Estimated by a model fitted to DFT

Sb on Be's site next to interstitial H in wurtzite BeO was studied in ML-estimated HSE06 (remark: shallow levels aren't counted), where its transition level above valence band (+4/+2) equals 2.05 eV.

The nearest-neighbour configuration of one Ba atom in place of a host Hf atom and a single Te atom replacing O in monoclinic HfO2 (P21/c) was studied in ML-predicted HSE06 (remark: shallow levels aren't counted), where its ε(+2/0) − E_V equals 2.19 eV.

Within ML-predicted HSE06, substitutional Fe on the Zr site adjacent to substitutional Be on the Zr site in monoclinic ZrO2 (P21/c) (remark: shallow levels aren't counted) is found to have an energy of the -2/-3 transition above the valence band top of 1.89 eV.

The F_i-Fe_i complex in α-Al2O3 (R-3c) was studied in ML-predicted HSE06 (remark: shallow levels aren't counted), where its position of the +1/0 level above the VBM equals 3.72 eV.

C substituting for O and the K_i defect side by side in wurtzite ZnO was studied in ML-estimated HSE06 (remark: shallow levels aren't counted), where its transition level above valence band (+3/+1) equals 0.43 eV.

Within surrogate HSE06, the nearest-neighbour pair of substitutional F on the O site and Sr occupying one Sn site in rutile SnO2 (remark: shallow levels aren't counted) is found to have a ε(+1/0) − E_V of 0.6 eV.

A complex of Na in place of one Al atom and a V_Al vacancy in rhombohedral LaAlO3 was studied in ML-HSE06 (remark: shallow levels aren't counted), where its ε(-4/-5) referenced to the valence band edge equals 1.78 eV.

Within surrogate HSE06, Li on the Mg sublattice immediately neighbouring a single Ge atom replacing Mg in B1 MgO (remark: shallow levels aren't counted) is found to have a transition level above valence band (+1/-1) of 4.67 eV.